Q: What does ML-r²SCAN+rVV10 give for NiTmGe3 (Cmmm)?
A: The ΔEf is -0.60 eV per atom.

Task: estimate the ML-DFT-r2SCAN result for the (1 1 0) InPd3Sr2 surface (P4_2/mbc).
Answer: surface energy γ 0.77 J m⁻²